At the ML-r2SCAN+rVV10 level, ScAs (100) covered by CsF (110), fit 2 (remark: this method failed a lab check) shows a work of separation of 0.62 J/m².

At the ML-r2SCAN+rVV10 level, PdF₄ (100) covered by PtSi (100) (remark: this method failed a lab check) shows a work of separation of 4.49 J/m².

At the ML-r2SCAN+rVV10 level, ZrB₂ (101̄1) covered by AlF₃ (011̄2) (remark: this method failed a lab check) shows a work of separation of 0.95 J/m².

According to ML-r2SCAN+rVV10, F-43m TiPtSn(110) on I4/mmm In(101) (remark: this method failed a lab check) has a work of separation of 2.04 J/m².

According to ML-r2SCAN+rVV10, TaC (100) covered by ErAs (100) (remark: this method failed a lab check) has a work of separation of 1.27 J/m².

According to ML-r2SCAN+rVV10, Ba₂SnO₄ (001) covered by TiC (100) (remark: this method failed a lab check) has a work of separation of 0.77 J/m².

At the ML-r2SCAN+rVV10 level, 4H SiC (0001)A covered by B₆P (0001) (remark: this method failed a lab check) shows a work of separation of 5.01 J/m².

According to ML-r2SCAN+rVV10, Ge₂As₂Te₅ (0001) covered by Ni₃Sn₄ (201̄) (remark: this method failed a lab check) has a work of separation of 0.84 J/m².

At the ML-r2SCAN+rVV10 level, cubic CdSe (110) covered by Cu₂ZnSiS₄ (110) (remark: this method failed a lab check) shows a work of separation of 0.36 J/m².

At the ML-r2SCAN+rVV10 level, AlGaAs₂ (100) [zincblende (110)] covered by Ag₃PSe₄ (010) (remark: this method failed a lab check) shows a work of separation of 0.64 J/m².

At the ML-r2SCAN+rVV10 level, Y₃Al₅O₁₂ (110) covered by Pt (110) (remark: this method failed a lab check) shows a work of separation of 2.08 J/m².

At the ML-r2SCAN+rVV10 level, cubic GeTe (100) covered by Ag₂O (110) (remark: this method failed a lab check) shows a work of separation of 1.25 J/m².